crystal & functional & remark & interface separation energy [J/m²] \\
\hline
Fm-3m Rb2S(110) on Pmc21 InGaN2(100) [wurtzite (11-20)] & ML-r2SCAN+rVV10 & this method failed a lab check & 0.82 \\
cubic lithium(110)/hexagonal yttrium disilicide (11$\bar{2}$0) stack & ML-r2SCAN+rVV10 & this method failed a lab check & 1.50 \\
cubic ruthenium monosilicide (110)/cubic HfMo$_2$(110) stack & ML-r2SCAN+rVV10 & this method failed a lab check & 4.90 \\
cubic neodymium antimonide (100)/hexagonal titanium(10$\bar{1}$1) stack & ML-r2SCAN+rVV10 & this method failed a lab check & 2.29 \\
rhombohedral RbLaO$_2$(10$\bar{1}$4)/tetragonal AlGaAs$_2$(112) [zincblende (110)] stack & ML-r2SCAN+rVV10 & this method failed a lab check & 0.64 \\
cubic magnesium scandium sulfide (110)/orthorhombic Y$_3$TaO$_7$(010) stack & ML-r2SCAN+rVV10 & this method failed a lab check & 1.33 \\
Pna21 ZnSiN2(010) on R-3 MgTiO3(01-12), fit 2 & ML-r2SCAN+rVV10 & this method failed a lab check & 3.15 \\
I41/amd YVO4(100) on Cmce KO(111) & ML-r2SCAN+rVV10 & this method failed a lab check & 0.48 \\
cubic zirconium carbide (100)/cubic lead telluride (110) stack, fit 2 & ML-r2SCAN+rVV10 & this method failed a lab check & 0.73 \\
cubic copper(111)/tetragonal hafnium silicate (101) stack & ML-r2SCAN+rVV10 & this method failed a lab check & 1.08 \\
hexagonal palladium silicide (10$\bar{1}$0)/cubic indium phosphide (110) stack & ML-r2SCAN+rVV10 & this method failed a lab check & 1.61 \\
P63/mmc CuScO2(11-22) on Fm-3m PbSe(111), fit 2 & ML-r2SCAN+rVV10 & this method failed a lab check & 0.94 \\